ML-PBEsol predicts that FeMg2 (0001) in P6/mmm has a surface energy of 1.1 J/m².
ML-r²SCAN gives RhSi on 4H-SiC(000-1) an interface energy of 1.8 J/m².